Q: What does ML-r²SCAN with hybrid band edges give for a-Zr0.7Al0.3O1.85 on top of 4H-SiC (remark: a learned potential made the glass; this method failed a lab check)?
A: The ΔEc (insulator minus the semiconductor) is 0.60 eV.

Task: estimate the ML-r²SCAN with hybrid band edges result for amorphous Ga2Zr2O7 on monolayer MoTe2 (remark: a learned potential made the glass; this method failed a lab check).
Answer: ΔEc (insulator minus the semiconductor) 0.98 eV

Task: estimate the ML-r²SCAN with hybrid band edges result for a-Ta0.7La0.3O2.2 on top of 1L-WSe2 (remark: a learned potential made the glass; this method failed a lab check).
Answer: ΔEc (insulator minus the semiconductor) 1.09 eV

Q: What does ML-r²SCAN with hybrid band edges give for a-Be0.6Sr0.4O on top of GaN (remark: a learned potential made the glass; this method failed a lab check)?
A: The ΔEc (insulator minus the semiconductor) is 1.82 eV.